Estimated by a model fitted to DFT

We ran ML-estimated r2SCAN+rVV10 on P-3m1 Ti2O(0001) on P42/mnm RuO2(100) and found that its work of separation is 7 J/m².
We ran ML-estimated r2SCAN+rVV10 on Pb(100)/hexagonal NbN(10-10) and found that its work of separation is 1 J/m².
When P21/c LaTaO4(001) on F-43m GaSb(110) is calculated with ML-estimated r2SCAN+rVV10, the work of separation is 0.4 J/m².
When GaAs(110)/Rb₂TeCl₆(110) is calculated with ML-estimated r2SCAN+rVV10, the work of separation is 0.6 J/m².
We ran ML-estimated r2SCAN+rVV10 on PtSe₂(0001)/SrSn₂As₂(0001) and found that its work of separation is 0.4 J/m².
When TaSb₂(001)/CsAu(110) is calculated with ML-estimated r2SCAN+rVV10 (remark: this method failed a lab check: work of separation), the work of separation is 1.2 J/m².
We ran ML-estimated r2SCAN+rVV10 on I-42d CuGaS2(101) on Pnma CaSnO3(010) and found that its work of separation is 0.8 J/m².
When Zn(0001) on ZnF2(100) (rutile structure) is calculated with ML-estimated r2SCAN+rVV10 (remark: this method has passed no lab check, and failed one on pairs that react), the work of separation is 0.3 J/m².
We ran ML-estimated r2SCAN+rVV10 on Nb₃Te(111)/PrHg(100) and found that its work of separation is 2.8 J/m².
We ran ML-estimated r2SCAN+rVV10 on V₃Sb(110)/MgWO₄(010) (remark: this method failed a lab check: work of separation) and found that its work of separation is 2 J/m².
When NbGe₂(0001)/GaAsO₄(0001) is calculated with ML-estimated r2SCAN+rVV10 (remark: this method failed a lab check: work of separation), the work of separation is 2.1 J/m².
When Fd-3m HfMo2(111) on R-3m Ba3P2O8(0001) is calculated with ML-estimated r2SCAN+rVV10 (remark: this method failed a lab check: work of separation), the work of separation is 1.4 J/m².
We ran ML-estimated r2SCAN+rVV10 on Mg(0001) on top of β-gallia-structured Al₂O₃(100) (remark: this method failed a lab check: a work of adhesion's change between two substrates) and found that its work of separation is 0.3 J/m².
We ran ML-estimated r2SCAN+rVV10 on CuAl₂(110)/InGaAs₂(001) [zincblende (100)] (remark: this method failed a lab check: work of separation) and found that its work of separation is 1.2 J/m².
We ran ML-estimated r2SCAN+rVV10 on Mg(0001) on top of Bi₂O₃(−101) (remark: this method failed a lab check: a work of adhesion's change between two substrates) and found that its work of separation is 1.1 J/m².
We ran ML-estimated r2SCAN+rVV10 on Cmcm CrB(111) on P63/mmc Mo2GaC(0001) and found that its work of separation is 5.7 J/m².
We ran ML-estimated r2SCAN+rVV10 on P63/mmc Mo2GaC(10-12) on R-3m RbSmO2(0001) (remark: this method failed a lab check: work of separation) and found that its work of separation is 0.6 J/m².
When Sc₅Ge₃(10-10)/BaO(100) is calculated with ML-estimated r2SCAN+rVV10 (remark: this method failed a lab check: work of separation), the work of separation is 1.6 J/m².
When CrO₂(100)/CaAg(010) is calculated with ML-estimated r2SCAN+rVV10, the work of separation is 2.9 J/m².
We ran ML-estimated r2SCAN+rVV10 on NbP(001)/ScGe(111) and found that its work of separation is 3.3 J/m².
We ran ML-estimated r2SCAN+rVV10 on Cd(0001) on top of HfSi₂(101) (remark: this method has passed no lab check, and failed one on pairs that react) and found that its work of separation is 1.5 J/m².
When Nb(110) on top of SrO(110) is calculated with ML-estimated r2SCAN+rVV10 (remark: this method failed a lab check: a work of adhesion's change between two substrates), the work of separation is 2 J/m².
We ran ML-estimated r2SCAN+rVV10 on TaRu(110)/CrB₄(001) and found that its work of separation is 4.7 J/m².
We ran ML-estimated r2SCAN+rVV10 on P63/mmc Cr2AlC(10-10) on Pm-3m LaPd3(110) and found that its work of separation is 2.7 J/m².